# Values estimated by a neural network for known or invented materials (not calculations)

amorphous (Ta2O5)0.313(SiO2)0.507(La2O3)0.179 / ML-r2SCAN+rVV10 (remark: a learned potential made the glass) / density 5.78 g/cm³
As6IrPd2 (#164) / ML-r²SCAN / bulk modulus 130 GPa
CuHfKSSe2 (#63) / ML-r²SCAN / hole mass 0.54 m_e
tetragonal PtS(101) with a NiAs-type RhTe(10-11) overlayer / ML-r2SCAN+rVV10 with HSE06 band edges (remark: this method failed a lab check) / electron barrier 0.83 eV
Mg3O4Zn (#65) / ML-r2SCAN and HSE06 / static permittivity 12.3
Ga2Sn2V3(0001) (#164) / ML-r²SCAN / work function 4.74 eV
Ir23OsZn24(311) (#65) / ML-RPBE / adsorption energy of H by RPBE -0.64 eV
Ag5AlGaNa5S8 (#14) / ML-r2SCAN and r2SCAN+rVV10 / static permittivity 11.0
AgO5PSi (#15) / ML-HSE06 / predicted band gap 4.39 eV
Mg30CoTiO32 (P4/mmm) / ML-r²SCAN / static permittivity 9.7
O5TaV (#14), Cl-for-O substitution / ML-r2SCAN with HSE06 band edges (remark: further charges may be stable) / transition level above valence band (+1/0) 3.00 eV
tetragonal CdZnTe2(112) [zincblende (110)] with an α-Pt2Si(101) overlayer / ML-r2SCAN+rVV10 with HSE06 band edges (remark: this method failed a lab check) / electron barrier 0.88 eV
AsSbSe3(102) (#62), from the bulk band edges / ML-HSE06 / ionization potential 5.39 eV
CdSnP2 (I-42d), Sb on Sn's site / ML-r2SCAN+rVV10 with HSE06 band edges (remark: further charges may be stable) / transition level above valence band (+1/0) 1.17 eV
cubic BaNbO3(100) with a rhombohedral Bi(01-12) overlayer / ML-r2SCAN+rVV10 (remark: this method failed a lab check) / work of separation 0.95 J/m²
B12Hf5Rh2 (#193) / ML-r²SCAN / shear modulus 180 GPa
C2CoCuZr2 (#139) / ML-PBEsol / energy of formation -0.48 eV per atom
AlBe2LiS4 (#31), vacant Al site, at the allowed chemical potentials that minimize its formation energy / ML-r2SCAN+rVV10 with HSE06 band edges (remark: further charges may be stable) / formation energy with Fermi level in mid gap 2.28 eV
C10H14O5 (#2), C vacancy (Va(C)) diffusion, ion charge: 3, path: the easiest / ML-r2SCAN on a learned potential's paths / migration barrier 1.00 eV
Ho2Ir2Zn (#71) / ML-r2SCAN, quasi-harmonic to first order / mean linear thermal expansion at 300 K by r2SCAN 9.8 10⁻⁶/K
Te36Zr19 (#164) / ML-r²SCAN / shear modulus 16.8 GPa
amorphous (In2O3)0.607(SnO2)0.291(Al2O3)0.103 / ML-r²SCAN (remark: a learned potential made the glass) / static dielectric constant 15.2
Hg15La2Pd2 (#166) / ML-r²SCAN / energy of formation -0.25 eV per atom
BaSn2Sr (#26) / ML-r²SCAN / predicted band gap 0.00 eV
Hf(0001)/X2 oxyorthosilicate-structured Y2SiO5(−111) stack / ML-r2SCAN+rVV10 (remark: this method failed a lab check) / work of separation 1.74 J/m²
In2Se4Sr (#66), Sr-on-In antisite / ML-r2SCAN with HSE06 band edges (remark: further charges may be stable) / transition level above valence band (+1/0) 0.57 eV
tin disulfide (#164), In-for-Sn substitution / ML-DD-RSH-CAM (remark: further charges may be stable) / transition level above valence band (+1/0) 0.62 eV
cubic CaO(100) with a β-Mo2N(001) overlayer / ML-r2SCAN+rVV10 with HSE06 band edges (remark: this method failed a lab check) / electron barrier 1.62 eV
Al6O13Zn4 (#217), neutral vacant Zn site, under zinc-rich conditions / ML-r²SCAN / defect formation energy 7.25 eV
LaNbO12P2S (#9) / ML-HSE06 / predicted band gap 4.12 eV
AcPaSe4 (#166) / ML-r2SCANh (remark: without LO-TO splitting) / top optical phonon 182 cm⁻¹
N4Ti5Zn2(0001) (#164) / ML-LDA / surface energy 1.25 J/m²